However they are worded, all statements below give machine-learned estimates of the named method's results, not calculations or measurements. Some random noise has been added.

Density functional theory with ML-r2SCAN meta-GGA puts the dopant segregation energy (positive if the dopant prefers the semiconductor interior to every interface site) for the Y2In (relaxed from COD 1539401)/Si(111) heterointerface hosting interstitial Mo (remark: an idealized interface) at -1.49 eV.
The dopant segregation energy for substitutional Se placed at the a-Zr0.9Al0.1O1.95-on-Si(100) interface (remark: an idealized interface; a learned potential made the glass), according to ML-r2SCAN meta-GGA, is about -1.4 eV.
Our ML-r2SCAN meta-GGA estimate of the dopant segregation energy for the B-on-Si substitution in the interfacial region of Sn/Si(100) (remark: an idealized interface) is about -0.5 eV.
Note on interstitial Co where Sb meets SiGe(110) (remark: an idealized interface): segregation energy (best interface site versus semiconductor bulk, negative values favour pile-up) with ML-r2SCAN meta-GGA is -0.86 eV.
We report the ML-r2SCAN meta-GGA segregation energy per atom (most stable interface position minus a position inside the semiconductor) for Bi at a site normally held by Si at the buried interface of ScRh (relaxed from COD 2310892)-covered Si(100) (remark: an idealized interface) as -1.3 eV.
For a system consisting of a single N atom replacing Ge in the interfacial region of ZrSi2/Ge(100) (remark: an idealized interface), the ML-r2SCAN meta-GGA segregation energy per dopant atom is -3.8 eV.
The ML-r2SCAN meta-GGA functional places the energy of segregation (dopant at the optimal interface site minus dopant in the semiconductor) for interstitial Pt sitting between the Hf4CuSi4 film and the Si(100) surface (remark: an idealized interface) at about -2.6 eV.
Estimated interface segregation energy (lowest-energy interface site minus semiconductor bulk site) for Al occupying one Si site placed at the a-Nb0.9Ti0.1O2.45-on-SiGe(100) interface (remark: an idealized interface; a learned potential made the glass) (ML-r2SCAN meta-GGA): -1.7 eV.
If ML-r2SCAN meta-GGA is used for the Sn_Si substitutional defect sitting between the Mo (bcc) film and the Si(100) surface (remark: an idealized interface), the resulting interfacial segregation energy is 0.00 eV.
Checked the ML-r2SCAN meta-GGA bulk-to-interface transfer energy (dopant energy at the best interface site minus that in the semiconductor) for an interface between TiNi2Ga (relaxed from COD 1522461) and Si(111) containing the Ta interstitial (remark: an idealized interface) and got -1.5 eV.
